crystal  theory  remark  electron Schottky barrier [eV]
monolayer MoSSe (S side down) on TiN(110)  ML-r2SCAN+rVV10 with HSE06 band edges  this method failed a lab check  0.3